TlCuGeSe3 [P2221, no. 17] / ML-DFT (r2SCAN) / directionally averaged lattice thermal conductivity κl at 300 K for a monoisotopic composition (Peierls–Boltzmann equation, r2SCAN): 0.49 W/m-K
SrLa2Tl2O7 [P42/mnm, no. 136] / ML-DFT (r2SCAN) / directionally averaged lattice thermal conductivity κl at 300 K for a monoisotopic composition (Peierls–Boltzmann equation, r2SCAN): 1.97 W/m-K
Rb2MgS3 [P-1, no. 2], temperature: 300 / ML-r2SCAN+rVV10 / directionally averaged lattice thermal conductivity κl at 300 K for a monoisotopic composition (Peierls–Boltzmann equation, r2SCAN): 0.85 W/m-K
ordered Hg0.2Cd0.8S [I-4m2, no. 119] / ML-r2SCAN+rVV10 / directionally averaged lattice thermal conductivity κl at 300 K for a monoisotopic composition (Peierls–Boltzmann equation, r2SCAN): 1.93 W/m-K
K2CeSnSe2S2 [P2/m], at 300 K / ML-r2SCAN+rVV10 / phonon thermal conductivity of the isotopically pure crystal: 1.57 W/m-K
Al2CrSeS3 [R3] / ML-r2SCAN+rVV10 / directionally averaged lattice thermal conductivity κl at 300 K for a monoisotopic composition (Peierls–Boltzmann equation, r2SCAN): 6.7 W/m-K
CsCuS2 [Cmcm, no. 63], T = 300 K / ML-DFT (r2SCAN) / phonon thermal conductivity of the isotopically pure crystal: 1.88 W/m-K
InSc3O6 [P21/m, no. 11], T = 300 K / ML-DFT (r2SCAN) / phonon thermal conductivity of the isotopically pure crystal: 4.1 W/m-K
ZrFe2(AsO4)2(OH)2 [C2/m, no. 12], T = 300 K / ML-r2SCAN+U / phonon thermal conductivity of the isotopically pure crystal: 3.8 W/m-K
Ba3CeCr2O9 [Pmm2, no. 25], T = 300 K / ML-r2SCAN+U+rVV10 / phonon thermal conductivity of the isotopically pure crystal: 4.0 W/m-K
Np2Ta2InO11 [P21/c, no. 14], temperature: 300 / ML-DFT (r2SCAN) / directionally averaged lattice thermal conductivity κl at 300 K for a monoisotopic composition (Peierls–Boltzmann equation, r2SCAN): 3.8 W/m-K
Ba5Al2As6 [Pbam] / ML-r2SCAN+rVV10 / directionally averaged lattice thermal conductivity κl at 300 K for a monoisotopic composition (Peierls–Boltzmann equation, r2SCAN): 1.97 W/m-K
K2Zn(NH2)4 [P21/c, no. 14], temperature: 300 / ML-DFT (r2SCAN) / directionally averaged lattice thermal conductivity κl at 300 K for a monoisotopic composition (Peierls–Boltzmann equation, r2SCAN): 1.06 W/m-K
Y5TeMoS2N5 [C2/m, no. 12], T = 300 K / ML-DFT (r2SCAN) / phonon thermal conductivity of the isotopically pure crystal: 4.4 W/m-K
Ba2V4Pb5O18 [Pc], at 300 K / ML-r2SCAN+rVV10 / phonon thermal conductivity of the isotopically pure crystal: 0.69 W/m-K
Mg2SiO3 [Pm, no. 6] / ML-DFT (r2SCAN) / directionally averaged lattice thermal conductivity κl at 300 K for a monoisotopic composition (Peierls–Boltzmann equation, r2SCAN): 13.2 W/m-K
ScGa7P8 [F-43m, no. 216], T = 300 K / ML-r2SCAN+rVV10 / phonon thermal conductivity of the isotopically pure crystal: 35 W/m-K
PbTmCuSe3 [Pnma, no. 62] / ML-DFT (r2SCAN) / directionally averaged lattice thermal conductivity κl at 300 K for a monoisotopic composition (Peierls–Boltzmann equation, r2SCAN): 0.66 W/m-K
Sr2GeP2 [P21/c, no. 14] / ML-r2SCAN+rVV10 / directionally averaged lattice thermal conductivity κl at 300 K for a monoisotopic composition (Peierls–Boltzmann equation, r2SCAN): 3.6 W/m-K
Mg2Nb2MoO8 [C2/m], at 300 K / ML-r2SCAN+U / phonon thermal conductivity of the isotopically pure crystal: 9.1 W/m-K
ordered Sn0.5Ge0.5S [Pmc21, no. 26], T = 300 K / ML-r2SCAN+rVV10 / phonon thermal conductivity of the isotopically pure crystal: 2.62 W/m-K
ZrIBr [R3m, no. 160], temperature: 300 / ML-r2SCAN+rVV10 / directionally averaged lattice thermal conductivity κl at 300 K for a monoisotopic composition (Peierls–Boltzmann equation, r2SCAN): 11.3 W/m-K
LaAs3O9 [Cmcm, no. 63], temperature: 300 / ML-DFT (r2SCAN) / directionally averaged lattice thermal conductivity κl at 300 K for a monoisotopic composition (Peierls–Boltzmann equation, r2SCAN): 6.4 W/m-K
Li2PbO3 [C2/c, no. 15] / ML-DFT (r2SCAN) / directionally averaged lattice thermal conductivity κl at 300 K for a monoisotopic composition (Peierls–Boltzmann equation, r2SCAN): 1.65 W/m-K